# Values estimated by a neural network for materials that may not exist

When single-layer phosphorene on a RuO2(110) electrode is calculated with ML-r²SCAN+rVV10 with HSE06 band edges (remark: this method failed a lab check), the n-SBH is 0.35 eV.

When the (011) surface of orthorhombic Sn2Zr2Y3Sb (Cmcm, no. 63) is calculated with ML-r²SCAN, the surface formation energy is 1.25 J/m2.

When the PbHfO3/CaTi0.5Hf0.5O3 interface grown on SrZr0.5Ti0.5O3(001) is calculated with an ML model of a dielectric-dependent hybrid + spin-orbit coupling (remark: this method failed a lab check), the band offset CBM(CaHf0.5Ti0.5O3) − CBM(PbHfO3) is 0.49 eV.

We ran ML-r²SCAN+U+rVV10 on monoclinic Pa3NiO6 (P2/c, no. 13) and found that its estimated band gap is 0.00 eV.

When a vanadium-for-bismuth substitution in orthorhombic bismuth selenide (Pnma, no. 62) is calculated with an ML model of the study of a defect (r²SCAN+rVV10, against HSE06's band edges) (remark: further charges may be stable), the defect formation enthalpy at mid-gap E_F under the growth conditions most favourable to the defect is 1.13 eV.

When LiSrBr3 (C2/c) is calculated with ML-r²SCAN+rVV10, the directionally averaged lattice thermal conductivity κ_l at 300 K for a monoisotopic composition (Peierls–Boltzmann equation, r2SCAN) is 0.53 W/(m·K).

When Rb2LiCaBr5 (P21/c) is calculated with ML-HSE, the optical permittivity ε_opt is 2.75.

We ran ML-r²SCAN on amorphous Al40Te36Se24 (remark: a learned potential made the glass) and found that its static k value is 11.1.